Approximate values from a learned model for possibly hypothetical materials (not simulated directly).

Calculations on CuGaS2 in Cmme with ML-r2SCAN+rVV10 shifted to the HSE06 gap yield an estimated onset above band gap of 0.128 eV.

Calculations on tetragonal Y3Zn2Au in P4/mmm with ML-DFT-r2SCAN yield a reflectance (550 nm) of 48.0 %.

With ML-DFT-r2SCAN, we obtain for tetragonal TiPd6Sb in P4/mmm a transverse sound speed of 2.41 km/s.

With ML-DFT-r2SCAN, we obtain for tetragonal EuIr4P3 in P4/mmm a lowest plasma frequency of 2.93 eV.